NH₄AgMoS₄ [I4̄, tetragonal], H vacancy (VH); ML-HSE (remark: further charges may be stable); transition level above valence band (0/-1): 0.9 eV
MnZn₂ [I4₁/amd, tetragonal]; ML-r²SCAN; formation energy: -0.1 eV per atom
amorphous Zr44Al29Hf27 oxynitride with 60% N; ML-r²SCAN (remark: a learned potential made the glass); static dielectric constant: 23
Ni7AgGa8 [P-1]; ML-r²SCAN (remark: without LO-TO splitting); highest zone-center phonon frequency: 273 cm⁻¹
niobium oxynitride [Pbca, orthorhombic]; ML-HSE; predicted band gap: 2.7 eV
Rb₂NiSe₂ [Ibam, orthorhombic], (011)-oriented surface; ML-r2SCAN+rVV10; surface energy: 0.3 J/m²
Na3AsS4 [I-43m], (100) surface; ML-r2SCAN+rVV10; ionization potential: 6.1 eV
LaTa₆Se₈ [R3̄, rhombohedral], neutral La vacancy (VLa), La-rich growth conditions; ML-r²SCAN; formation energy: 3.6 eV
HfO₂ with a crystalline VN overlayer; ML-r²SCAN (remark: a learned potential made the glass); unrelaxed work of separation: 1.8 J/m²
Cs₄KCuSb₂ [R3̄m, rhombohedral], (0001)-oriented surface; ML-r2SCAN+rVV10; ionization potential: 1.7 eV
K3Cd2I2Cl5 [I4/mmm]; ML-r²SCAN; formation energy: -1.6 eV per atom
CsTeOF₅ [P1, triclinic]; ML-r²SCAN; formation energy: -2.2 eV per atom
Hf₆C₅As₂ [R3̄m, rhombohedral], (101̄1)-oriented surface; ML-r²SCAN; work function: 4.2 eV
CaBrF [P4/nmm]; ML-r2SCAN+rVV10; mean electron effective mass: 0.6 electron masses
glassy Si₀.₈₇H₀.₀₇Zr₀.₀₆ (ρ = 2.221 g/cm³); ML-r2SCAN+rVV10 (remark: a learned potential made the glass); formation energy: 0.2 eV/atom
LaPt₂O₄ [I4₁/a, tetragonal]; ML-r²SCAN; mean linear thermal expansion at 300 K: 7 ppm/K